Surrogate-model predictions

ML-predicted HSE06 run on ordered Hf₀.₅Zr₀.₅O₂ [Pc], Cu interstitial adjacent to a Ca substitutional on Zr, ordered alloy phase finished: binding energy (positive if they attract) (Ca_Zr(-1) + Cu_i(+2) → Ca_Zr–Cu_i(+1)) = 1.03 eV
estimated HSE06 run on silicon-I, N interstitial adjacent to the Cr interstitial finished: binding energy (positive if they attract) (Cr_i(+1) + N_i(-1) → Cr_i–N_i(0)) = 1.89 eV
ML-HSE06 run on c-indium oxide, Te substitutional on O adjacent to a Be substitutional on In finished: binding energy (positive if they attract) (Be_In(-1) + Te_O(+2) → Be_In–Te_O(+1)) = 2.5 eV
estimated HSE06 run on α-quartz GeO2 [P3121], Zr on Ge's site next to a vacancy of Ge finished: binding energy (positive if they attract) (Zr_Ge(+1) + v_Ge(0) → Zr_Ge–v_Ge(+1)) = 2.62 eV
ML-HSE06 run on monoclinic zirconia [P2₁/c], Mn interstitial adjacent to the Cl interstitial finished: binding energy (positive if they attract) (Cl_i(-1) + Mn_i(-1) → Cl_i–Mn_i(-2)) = 0.29 eV
surrogate HSE06 run on sinoite (disilicon dinitride oxide), Te substitutional on N adjacent to a S substitutional on N finished: binding energy (positive if they attract) (Fermi level at the valence band's top) = -0.78 eV
ML-estimated HSE06 run on β-Ga2O3 [C2/m], P on O's site next to Zn on Ga's site finished: binding energy (positive if they attract) (P_O(0) + Zn_Ga(-1) → P_O–Zn_Ga(-1)) = 0.2 eV
ML-HSE06 run on zinc-blende GaP [F-43m], In on Ga's site next to Li on Ga's site finished: binding energy (positive if they attract) (In_Ga(0) + Li_Ga(-2) → In_Ga–Li_Ga(-2)) = 0.02 eV